Compound	Space group	Theory	B0 [GPa]
Mg2Nb2O7	P2/c	ML-r²SCAN	132
Ba2Cd2P3	C2/m	ML-r2SCAN+rVV10	54